{"compound": "tetragonal AgF2Ga2O2", "space_group": "I4/mmm, #139", "method": "ML-r²SCAN", "permittivity at 633 nm (ε2)": 1}